Surrogate-model predictions

When Cl on O's site next to interstitial Be in α-Al2O3 [R-3c] is calculated with ML-estimated HSE06 hybrid DFT, the association energy for Cl_O^{+} + Be_i^{0} → (Cl_O-Be_i)^{+} (energy cost of separating the pair) is 0.38 eV.
We ran ML-estimated HSE06 hybrid DFT on B replacing C next to a Li interstitial in 4H-CSi and found that its association energy for B_C^{-} + Li_i^{+} → (B_C-Li_i)^{0} (energy cost of separating the pair) is 1.03 eV.